# Machine-learning estimates

When B36SbSc17 in #166 is calculated with ML-DFT (r2SCAN), the ħω_p is 3.02 eV.